Predictions of a model fitted to DFT for materials that may not exist (not calculations):

crystal; functional; unrelaxed work of separation [J/m²]
TiTe₂/SnS monolayer junction; ML-r2SCAN+rVV10; 0.33
monolayer GaTe on Ru(0001); ML-r2SCAN+rVV10; 1.37
Re(0001)/antimonene monolayer junction; ML-r2SCAN+rVV10; 1.57
Bi(011̄2)/MoSi₂N₄ monolayer junction; ML-r2SCAN+rVV10; 0.29
monolayer PtS2 on PdTe2; ML-r2SCAN+rVV10; 0.27
Cd(101̄0)/PtTe₂ monolayer junction; ML-r2SCAN+rVV10; 0.52
monolayer WSSe (S side down) on PtTe; ML-r2SCAN+rVV10; 0.33
monolayer ZrSe3 on NbS2; ML-r2SCAN+rVV10; 0.33
Zn(0001)/Bi₂Te₃ monolayer junction; ML-r2SCAN+rVV10; 0.45
Cu₃Au(111)/WSSe monolayer (S side down) junction; ML-r2SCAN+rVV10; 0.72
TaC(100)/SnO monolayer junction; ML-r2SCAN+rVV10; 0.74
Co(0001)/α-In₂Se₃ monolayer (octahedral In down) junction; ML-r2SCAN+rVV10; 2.21
In(101)/WSSe monolayer (S side down) junction; ML-r2SCAN+rVV10; 0.42
monolayer arsenene on Ga(010); ML-r2SCAN+rVV10; 0.92
Fe(110)/HfS₂ monolayer junction; ML-r2SCAN+rVV10; 1.65
ZrC(100)/MoSi₂N₄ monolayer junction; ML-r2SCAN+rVV10; 0.39
Tl(0001)/MoS₂ monolayer junction; ML-r2SCAN+rVV10; 0.50
monolayer MoS2 on Bi(01-12); ML-r2SCAN+rVV10; 0.36
NiTe₂/SnO monolayer junction; ML-r2SCAN+rVV10; 0.26
TaC(100)/MoSe₂ monolayer junction; ML-r2SCAN+rVV10; 0.72
TaN(100)/PbI₂ monolayer junction; ML-r2SCAN+rVV10; 1.66
Ti(101̄0)/SnSe₂ monolayer junction; ML-r2SCAN+rVV10; 7.43
Td-MoTe₂/TiS₃ monolayer junction; ML-r2SCAN+rVV10; 0.32
TaC(100)/ZrSe₃ monolayer junction; ML-r2SCAN+rVV10; 1.32
Ca₂N/BiOI monolayer junction; ML-r2SCAN+rVV10; 1.36
monolayer SnSe2 on NbSe2; ML-r2SCAN+rVV10; 0.25
ZrSiS/ZrS₂ monolayer junction; ML-r2SCAN+rVV10; 0.27
TiN(100)/PtSe₂ monolayer junction; ML-r2SCAN+rVV10; 1.02
Al(111)/WSSe monolayer (Se side down) junction; ML-r2SCAN+rVV10; 0.38
Al(111)/GaS monolayer junction; ML-r2SCAN+rVV10; 0.30
Ir(111)/α-In₂Se₃ monolayer (tetrahedral In down) junction; ML-r2SCAN+rVV10; 0.91
VN(100)/GeSe monolayer junction; ML-r2SCAN+rVV10; 0.79